# Properties predicted by machine learning for possibly hypothetical materials (not simulated directly)

ML-r2SCAN with HSE06 band edges run on tetragonal Sc2Al4IBr2F15 in P4/mmm, I_i center, under the most favorable growth conditions for the defect (remark: further charges may be stable) finished: formation energy (EF = Eg/2) = 3.49 eV